## Ac4Be3O9 in R3, No. 146
ML-HSE06 results
predicted band gap E_g: 5.29 eV

## monolayer SnSe2 on Cu(110)
ML-r2SCAN+rVV10 with HSE06 band edges results
remark: this method failed a lab check
electron Schottky barrier: 0.22 eV

## Sr3CaNb2O9 (01-12) surface in P-3m1, No. 164, from the bulk band edges
ML-r²SCAN results
E_vac − E_VBM: 5.66 eV

## Sr7Tl6HfO18 in R-3, No. 148, carriers: electrons
ML-HSE06 with spin-orbit coupling where it matters results
electron effective mass m*: 0.39 m_0